# Estimates from a network trained on simulations for real and hypothetical materials

With ML-r2SCAN+rVV10, we obtain for the (100) surface of K3SbSeS3 [Cmc21] a surface energy of 0.31 J m-2. With ML-r2SCAN meta-GGA, we obtain for the (100) surface of Ba3Ta15Pd8O48 [Pbam] a surface energy of 1.18 J m-2. With ML-r2SCAN meta-GGA, we obtain for the (001) surface of Pd8La2Se [P4/mmm] a surface energy of 0.79 J m-2. Calculations on the MgCa3O4 (130) surface [Cmmm] with ML-r2SCAN meta-GGA yield a surface energy of 0.76 J m-2. With ML-r2SCAN+rVV10, we obtain for the CdF2·H2O (010) surface [P21] a surface energy of 0.56 J m-2. With ML-r2SCAN meta-GGA, we obtain for the LaMn2Pd9 (101) surface [P4/mmm] a surface energy of 1.51 J m-2. Calculations on the ScCrCoSi2 (102) surface [Pbcn] with ML-r2SCAN meta-GGA yield a surface energy of 1.96 J m-2. With ML-r2SCAN meta-GGA, we obtain for the (31-2) surface of Ti3VN3 [Cm] a surface energy of 1.72 J m-2.